Surrogate-model predictions

Compound & Case & Functional & Remark & Result \\
\hline
wurtzite GaN & La at a site normally held by Ga and one N atom in an interstitial position on neighbouring sites & ML-predicted HSE06 & shallow levels aren't counted & transition level below conduction band (+2/+1) 2.64 eV \\
polar orthorhombic HfO2 & single Hf vacancy next to Mn on the Hf sublattice & ML-estimated HSE06 & shallow levels aren't counted & CBM-referenced depth of ε(-2/-3) 4.06 eV \\